Estimates from a network trained on simulations for known or invented materials (not calculations).

| Compound | Symmetry | System | Functional | Remark | Result |
|---|---|---|---|---|---|
| Ru3Rh/a-SiO2 interface | - | - | ML-r²SCAN | a learned potential made the glass | rigid work of separation 0.8 J/m2 |
| hexagonal CaAl3Sn2B3O14 | P-62c, #190 | - | ML-r²SCAN | - | hole effective mass 6 m_e |
| amorphous aluminum silicon hafnium lanthanum oxynitride (Al0.41Si0.29Hf0.27La0.03O1.454N0.217) | - | - | ML-r2SCAN+rVV10 | a learned potential made the glass | density ρ 5.0 g cm⁻³ |
| In0.5625Ga0.4375As/In0.4375Al0.5625As on InAs(001) | - | - | ML-HSE06 with spin–orbit coupling | this method failed a lab check | conduction-band offset (In0.4375Al0.5625As minus In0.5625Ga0.4375As) 0.6 eV |
| orthorhombic Ca3HgO4 | Cmmm, #65 | - | ML-HSE06 | - | estimated VBM–CBM gap 2.5 eV |
| InGaAs (In content 43.75%)/In0.8125Al0.1875As0.75P0.25 heterojunction, (001) orientation, at the in-plane lattice constant of InAs | - | - | ML-HSE06 with spin–orbit coupling | this method failed a lab check | valence-band offset (In0.4375Ga0.5625As minus In0.8125Al0.1875As0.75P0.25) 0.3 eV |
| orthorhombic MnGe2Se4 | Pnma, #62 | at 300 K | ML-r2SCAN+rVV10 | - | isotopically pure lattice thermal conductivity 1.1 W/m·K |
| largely disordered Be3In/a-ZrO2 interface | - | - | ML-r²SCAN | a learned potential made the glass | rigid work of separation 2.7 J/m2 |
| CsNdCdSe3 | Cmcm | at 300 K | ML-r2SCAN+rVV10 | - | isotopically pure lattice thermal conductivity 1.1 W/m·K |
| triclinic C28H28CoN2O12 | P-1, #2 | - | ML-r2SCAN+rVV10 | - | bulk modulus K 21 GPa |
| monoclinic Ca5NpN5 | C2/m, #12 | (20-1)-oriented surface | ML-RPBE | - | RPBE adsorption energy of C 3.1 eV |
| CsTlCu2I4 | I222 | - | ML-HSE06 | - | estimated VBM–CBM gap 3.5 eV |
| tetragonal Mn5Si3O12 | I41/a, #88 | - | ML-HSE06 | - | estimated VBM–CBM gap 2.4 eV |
| hexagonal Zr5Al6Cd2Sb4 | P-62m, #189 | - | ML-r²SCAN | - | bulk modulus K 94 GPa |
| Na3AlAs2Se6 | I-4 | at 300 K | ML-r2SCAN+rVV10 | - | isotopically pure lattice thermal conductivity 0.5 W/m·K |
| rhombohedral SrSc2O(AsO3)2 | R32, #155 | - | ML-r²SCAN | without LO-TO splitting | highest optical phonon frequency at Γ 894 1/cm |
| orthorhombic Cs5InTe8As2 | Pbcn, #60 | - | ML-r²SCAN | - | hole effective mass 2.9 m_e |
| triclinic ZnTiV2O8 | P-1, #2 | - | ML-r2SCAN+U | - | bulk modulus K 121 GPa |
| tetragonal Mg2Ti6Mn5Fe4Au3 | P4/mmm, #123 | - | ML-r2SCAN+rVV10 | - | bulk modulus K 104 GPa |
| film of AlP(110) on KCuO2(110) | - | - | ML-r2SCAN+rVV10 | this method failed a lab check | interface separation energy 0.8 J/m2 |
| orthorhombic Na3BO3 | Cmcm, #63 | - | ML-r²SCAN | - | hole effective mass 5 m_e |
| Ca3WO6(10-1) on a WSe2(0001) substrate | - | - | ML-r2SCAN+rVV10 with HSE06 band edges | - | valence-band offset (Ca3WO6 minus WSe2) -2.2 eV |
| amorphous As0.67Se0.22Ge0.11 | - | - | ML-r2SCAN+rVV10 | a learned potential made the glass | E 26 GPa |
| amorphous Pd80Lu7Zr7Al6 oxide | - | - | ML-r2SCAN with HSE06's shift | a learned potential made the glass; this method failed a lab check | estimated Tauc gap 3.3 eV |
| LuPtRh2 | Fm-3m | - | ML-r²SCAN | - | bulk modulus K 193 GPa |
| amorphous As64Sc36 oxide | - | - | ML-HSE06 | a learned potential made the glass | estimated electronic gap counting tail states 4.8 eV |
| hexagonal Mn2Cr2Mo3S8O6 | P63/mmc, #194 | O_Mo | ML-r2SCAN+rVV10 with HSE06 band edges | further charges may be stable | trap level E_t − E_v (-1/0) 0.9 eV |
| amorphous Zr0.64Bi0.31Ti0.05O1.85 | - | - | ML-r2SCAN with HSE06's shift | a learned potential made the glass; this method failed a lab check | estimated Tauc gap 3.9 eV |
| GaAsSb (Sb content 31.25%)/InAsP (P content 93.75%) heterojunction, (001) orientation, at the in-plane lattice constant of GaAs | - | - | ML-HSE06 with spin–orbit coupling | this method failed a lab check | conduction-band offset (InAs0.0625P0.9375 minus GaAs0.6875Sb0.3125) -0.2 eV |
| Se2Cr2S | R-3m | S on Se's site | ML-HSE06 | further charges may be stable | trap level E_t − E_v (0/+1) 0.0 eV |
| orthorhombic Al3OTa2 | Immm, #71 | (001)-oriented surface | ML-RPBE | - | RPBE adsorption energy of N -1.1 eV |
| orthorhombic La2NiSi | Amm2, #38 | - | ML-r²SCAN | - | E_form -0.6 eV per atom |